Estimated by a model fitted to DFT

wurtzite GaN (P63mc), Fe on Ga's site next to interstitial Ga | surrogate HSE06 (remark: shallow levels aren't counted) | (2+/0) CTL above the VBM: 2.62 eV
alpha-quartz SiO2, F_O–Cr_i pair | estimated HSE06 | binding energy E_b for neutral defects (energy released on pairing): 2.1 eV
ferroelectric orthorhombic HfO2, Li_Hf–O_i pair | ML-HSE06 | binding energy E_b for neutral defects (energy released on pairing): 1.77 eV
alpha-Al2O3 (R-3c), As on O's site next to a vacancy of Al | ML-HSE06 | binding energy E_b for (As_O-Vac_Al)³⁻ formed from As_O⁰ + Vac_Al³⁻ (energy released on pairing): 1.17 eV
m-ZrO2, C_O–Cd_Zr pair | estimated HSE06 | binding energy E_b for (C_O-Cd_Zr)⁴⁻ formed from C_O²⁻ + Cd_Zr²⁻ (energy released on pairing): -0.82 eV
rutile GeO2 (P42/mnm), Ca on Ge's site next to Nb on Ge's site | ML-estimated HSE06 | binding energy E_b for (Ca_Ge-Nb_Ge)¹⁺ formed from Ca_Ge⁰ + Nb_Ge¹⁺ (energy released on pairing): 0.53 eV
cubic diamond (C), As_C–Li_i pair | surrogate HSE06 | binding energy E_b for (As_C-Li_i)²⁺ formed from As_C¹⁺ + Li_i¹⁺ (energy released on pairing): -1 eV
C-type Y2O3, Fe_Y–Hf_Y pair | estimated HSE06 | binding energy E_b for (Fe_Y-Hf_Y)²⁺ formed from Fe_Y¹⁺ + Hf_Y¹⁺ (energy released on pairing): -0.06 eV
beta-Si3N4, Ga_N–Ta_Si pair | surrogate HSE06 | binding energy E_b for (Ga_N-Ta_Si)⁰ formed from Ga_N⁰ + Ta_Si⁰ (energy released on pairing): 1.85 eV
Si, Re_i diffusion, charge state +1 | surrogate HSE06 | migration barrier: 1.61 eV
4H-SiC (P63mc), Sb on C's site next to Ti on C's site | ML-predicted HSE06 | binding energy E_b for (Sb_C-Ti_C)³⁺ formed from Sb_C¹⁺ + Ti_C²⁺ (energy released on pairing): -0.01 eV
wurtzite AlN (P63mc), Mn on Al's site next to Ta on Al's site | ML-HSE06 (remark: shallow levels aren't counted) | (1-/2-) CTL above the VBM: 5.55 eV
ordered crystalline InGaZnO4, As_i diffusion, charge state +1 | estimated r²SCAN | migration barrier: 0.97 eV
zircon (ZrSiO4), Mn_Si–N_O pair | ML-estimated HSE06 (remark: shallow levels aren't counted) | (3+/2+) CTL above the VBM: 1.39 eV
ordered Hf0.5Zr0.5O2 (Pc), As_O–W_Zr pair, modeled as an ordered alloy | estimated HSE06 | binding energy E_b for Fermi level at the host's own trapped hole's level (energy released on pairing): -2.26 eV
β-Ga2O3, As_Ga–Ta_Ga pair | surrogate HSE06 (remark: shallow levels aren't counted) | (2+/1+) CTL below the CBM: 0.78 eV
wurtzite ZnO (P63mc), As on Zn's site next to Mg on Zn's site | ML-predicted HSE06 | binding energy E_b for neutral defects (energy released on pairing): 0.07 eV